Within ML-DFT (r2SCAN), Cu3Na2Ge5O14 (P-1) is found to have an energy separation to the next conduction band of the same spin of 0.02 eV.

Re3Tl6Mg2Br3Cl19 (P2_1) was studied in ML-r²SCAN+rVV10, where its energy separation to the next conduction band of the same spin equals 0.01 eV.

CuSiO3 (copper metasilicate) (C2/m) was studied in ML-r²SCAN+U, where its energy separation to the next conduction band of the same spin equals 0.01 eV.

Within ML-DFT (r2SCAN), CoCu2SiSe4 (I-42m) is found to have an energy separation to the next conduction band of the same spin of 0.17 eV.